Approximate values: calculated results with some random noise added.

The approximate r2SCAN result for the partition energy in In$_{0.5}$Al$_{0.5}$As relative to InP of selenium substituted for arsenic or phosphorus at the interface between In$_{0.5}$Al$_{0.5}$As and the InP(001) substrate (1.43×10¹⁴ per cm²) is 0.06 eV.
Within the approximate r2SCAN approximation, the migration barrier for 3D percolation for Ta interstitial migration in AlAs (charge state +2, unpaired electrons: 3) (remark: If the spin changes on the way, to 1 unpaired electrons, the barrier in r2SCAN could be as low as 2.27 eV; If the spin changes on the way, to 1 unpaired electrons, the barrier in HSE06 could be as low as 2.34 eV) takes the value about 2.7 eV.
In the approximate r2SCAN (VASP, unrelaxed, cells: 4) description of B for Si in plane 5 (site 2, with 4 Si as neighbours) at a contact of amorphous Ti0.50Si0.50 on Si, sample 5, the change in electron Schottky barrier height is 0.9 eV.
Estimated Schottky barrier Φ$_{n}$ for 1L-α-In$_{2}$Se$_{3}$ (tetrahedral In down)/VTe$_{2}$ (remark: this method failed a lab check: a barrier's change between two contacts, against spectra) (approximate r2SCAN+rVV10 with HSE06 band edges): 1.0 eV.
The value we adopt for the approximate HSE06 migration barrier for 3D percolation of Br migration by the interstitial mechanism in Al2O3 (R-3c, corundum, charge -1) is about 1.4 eV.
What does approximate HSE06 give for the [0 0 1] migration barrier of Al interstitial migration in GeO$_{2}$ (#136, rutile, charge state +3)? 0.64 eV.
Property: binding energy of the complex (C$_\text{Si}^{0}$ + Li$_\text{i}^{-1}$ ⇌ (C$_\text{Si}$-Li$_\text{i}$)$^{-1}$, energy released on pairing); system: a C–Li defect pair (C$_\text{Si}$–Li$_\text{i}$) in alpha-quartz SiO$_{2}$ (remark: C_Si–Li_i can rearrange into a lower defect; the host may rearrange around Li_i(-1)); approximate r2SCAN value: about 2.3 eV.
This section concerns iron substituted for aluminum or indium at the interface between In$_{0.5}$Al$_{0.5}$As and the InP(001) substrate (1.43×10¹⁴ per cm²), whose partition energy in In$_{0.5}$Al$_{0.5}$As relative to InP in approximate HSE06 is about 0.17 eV.
This section concerns Sb substituting for Ge in plane 4 (site 3, 1 Ge and 3 Si neighbors) at the a-Ti$_{0.50}$(Si,Ge)0.50/Si$_{0.5}$Ge$_{0.5}$ interface, sample 6, whose change in electron Schottky barrier height in approximate HSE06 + SOC is -0.78 eV.
For reference, the approximate r2SCAN+rVV10 with HSE06 band edges barrier height for holes going from XeF$_{4}$ to BN for monoclinic XeF$_{4}$ (100) on a c-BN (110) substrate is about -0.99 eV.
For reference, the approximate HSE06 + SOC change in electron Schottky barrier height for the amorphous Ti$_{0.50}$(Si,Ge)0.50 contact to Si$_{0.5}$Ge$_{0.5}$ with Si replaced by P at film site 19 (neighbouring atoms 7 Ti, 1 Ge and 1 Si, wide sample 3) is 0.04 eV.
As for manganese substituted for gallium or indium at the interface between In$_{0.5}$Ga$_{0.5}$P and the GaAs(001) substrate (1.56×10¹⁴ per cm²), the E$_{seg}$ (relative to bulk In$_{0.5}$Ga$_{0.5}$P) with approximate r2SCAN comes out at about 0.0 eV.
The approximate r2SCAN prediction for the E$_{b}$ (solute–vacancy, positive = attractive) of In migration by the vacancy mechanism in Ru (P63/mmc, hcp, on Ru's site, paired with a vacancy of Ru) is about 0.6 eV.
Note on a Mg–H defect pair (Mg$_\text{Si}$–H$_\text{i}$) in 4H-SiC (#186): binding energy of the complex (neutral defects, energy released on pairing) with approximate HSE06 is 3.8 eV.
If approximate r2SCAN is used for an Al–Zr defect pair (AlHf–ZrHf) in monoclinic HfO$_{2}$, the resulting lowest calculated energy vs. the NN pair (charge -1, separation 4.54 Å) is 0.11 eV.
In the approximate HSE06 description of an interfacial B_Ge or B_Si defect in the Si$_{0.5}$Ge$_{0.5}$/Si(110) heterostructure (1.19×10¹⁴ per cm²) (remark: the alloy is an ordered stand-in), the solute energy relative to the main interface site (substituted for Si, second atomic layer on the Si$_{0.5}$Ge$_{0.5}$ side) is about -0.01 eV.
This section concerns tetragonal WO$_{3}$ (001) on a cubic GaP (100) substrate, whose barrier height for holes going from WO$_{3}$ to GaP in approximate r2SCAN+rVV10 with HSE06 band edges is about -1.64 eV.
Checked the approximate r2SCAN+rVV10 unrelaxed interfacial cleavage energy for 1L-h-BN/Cu$_{3}$Au (111) and got 0.6 J/m2.
